Estimates for ideal, clean interfaces

Task: estimate the ML-estimated r2SCAN+rVV10 result for the interface between Ca (111) and MoN-ended δ-MoN-structured MoN (112̄0) (remark: this method has passed no lab check, and failed one on pairs that react).
Answer: work of separation 2.41 J/m²

Task: estimate the ML-estimated r2SCAN+rVV10 result for ZrS (001)/K₂PdCl₄ (201) (remark: this method failed a lab check: work of separation).
Answer: work of separation 0.46 J/m²

Task: estimate the ML-estimated r2SCAN+rVV10 result for InS (010)/PbTi₃O₇ (101).
Answer: work of separation 0.86 J/m²

Task: estimate the ML-estimated r2SCAN+rVV10 result for CuSbS₂ (001)/cubic BN (100).
Answer: work of separation 1.11 J/m²

Task: estimate the ML-estimated r2SCAN+rVV10 result for Cu₃VS₄ (100)/ZnGa₂Se₄ (001).
Answer: work of separation 1.27 J/m²

Q: What does ML-estimated r2SCAN+rVV10 give for the interface between K (110) and fluorite-structured CoSi₂ (110) (remark: this method has passed no lab check, and failed one on pairs that react)?
A: The work of separation is 1.28 J/m².

Q: What does ML-estimated r2SCAN+rVV10 give for Ag₃Sn (001)/Ca₂Ge (100) (remark: this method failed a lab check: work of separation)?
A: The work of separation is 1.28 J/m².

Task: estimate the ML-estimated r2SCAN+rVV10 result for TaSe₃ (001)/ZnP₂ (001) (remark: this method failed a lab check: work of separation).
Answer: work of separation 0.51 J/m²

Q: What does ML-estimated r2SCAN+rVV10 give for PdCoO₂ (0001)/Cu (100)?
A: The work of separation is 4.38 J/m².

Task: estimate the ML-estimated r2SCAN+rVV10 result for the interface between Mo (110) and α-MoB-structured WB (112) (remark: this method has passed no lab check, and failed one on pairs that react).
Answer: work of separation 5.01 J/m²

Q: What does ML-estimated r2SCAN+rVV10 give for P213 PtAl(110) on P63/mmc Mg(10-10)?
A: The work of separation is 2.78 J/m².

Task: estimate the ML-estimated r2SCAN+rVV10 result for Pd₄Se (100)/BiFeO₃ (112̄0) (remark: this method failed a lab check: work of separation).
Answer: work of separation 1.69 J/m²

Q: What does ML-estimated r2SCAN+rVV10 give for MgF₂ (101)/trigonal SiO₂ (101̄1)?
A: The work of separation is 1.8 J/m².

Q: What does ML-estimated r2SCAN+rVV10 give for Bi (0001)/TiO (201)?
A: The work of separation is 1.44 J/m².

Q: What does ML-estimated r2SCAN+rVV10 give for CoGa (111)/Ba₂HfS₄ (001) (remark: this method failed a lab check: work of separation)?
A: The work of separation is 1.31 J/m².

Task: estimate the ML-estimated r2SCAN+rVV10 result for Sn (101)/Be (101̄0).
Answer: work of separation 1.63 J/m²

Q: What does ML-estimated r2SCAN+rVV10 give for Fm-3m Pt(100) on Pm-3m ScAl3(111)?
A: The work of separation is 5.21 J/m².

Task: estimate the ML-estimated r2SCAN+rVV10 result for Cd (0001)/NiSb (101̄0).
Answer: work of separation 1.11 J/m²

Q: What does ML-estimated r2SCAN+rVV10 give for P-3m1 Ta2C(01-11) on C2/m CoGe(100)?
A: The work of separation is 3.87 J/m².

Task: estimate the ML-estimated r2SCAN+rVV10 result for P63/mmc Nb4AlC3(0001) on P-421m BaS3(100) (remark: this method failed a lab check: work of separation).
Answer: work of separation 3.87 J/m²

Q: What does ML-estimated r2SCAN+rVV10 give for MnPd (101)/CoGe (100)?
A: The work of separation is 3.04 J/m².

Q: What does ML-estimated r2SCAN+rVV10 give for Sr₂Sn (100)/Cu₂ZnGeSe₄ (103)?
A: The work of separation is 1.56 J/m².

Task: estimate the ML-estimated r2SCAN+rVV10 result for Fm-3m YN(100) on P4/nmm AgLaOS(001).
Answer: work of separation 1.53 J/m²

Task: estimate the ML-estimated r2SCAN+rVV10 result for fcc Co (111)/trigonal La₂O₃ (0001) (remark: this method failed a lab check: work of separation).
Answer: work of separation 1.26 J/m²

Task: estimate the ML-estimated r2SCAN+rVV10 result for KTbS₂ (0001)/ZnSe (110).
Answer: work of separation 0.24 J/m²

Task: estimate the ML-estimated r2SCAN+rVV10 result for Pnma Pd3B(001) on Fm-3m ScB12(110).
Answer: work of separation 3.73 J/m²

Q: What does ML-estimated r2SCAN+rVV10 give for Fm-3m Au(110) on Pm-3m CsAu(100) (remark: this method failed a lab check: work of separation)?
A: The work of separation is 1.46 J/m².

Task: estimate the ML-estimated r2SCAN+rVV10 result for Bi₂S₃ (100)/ErAuSn (110).
Answer: work of separation 1.38 J/m²

Q: What does ML-estimated r2SCAN+rVV10 give for PdTe₂ (0001)/Zr (0001)?
A: The work of separation is 2.76 J/m².

Q: What does ML-estimated r2SCAN+rVV10 give for TaNi₂ (001)/ThOTe (001) (remark: this method failed a lab check: work of separation)?
A: The work of separation is 1.29 J/m².

Q: What does ML-estimated r2SCAN+rVV10 give for FeCo (110)/CuAl₂ (211)?
A: The work of separation is 4.06 J/m².

Q: What does ML-estimated r2SCAN+rVV10 give for Cu (111)/MgF₂ (100) (remark: this method failed a lab check: work of separation)?
A: The work of separation is 0.36 J/m².